ML-r2SCAN+rVV10 predicts that bilayer CuTe2I (remark: this method failed a lab check) has a W_sep of 0.30 J m-2.
ML-r2SCAN+rVV10 gives bilayer TaS2Cl2 (remark: this method failed a lab check) a W_sep of 0.23 J m-2.